ML-r²SCAN + spin-orbit coupling gives Fr3CsLi4S4O16 (P1) a valence spin splitting of 1.11 meV. ML-r2SCAN meta-GGA gives monoclinic Ba2 F8 Ge1 (C2/m, monoclinic) a r2SCAN gap without the coupling of 6.44 eV. ML-r2SCAN meta-GGA predicts that tetragonal B2 S2 Te1 (I4_1md, tetragonal) has an electron mass (in the ab plane) of 0.47 m_e. ML-r2SCAN meta-GGA gives rhombohedral Al3 Hf1 Rh4 (R-3m, rhombohedral) an elastic constant (C12) of 159 GPa.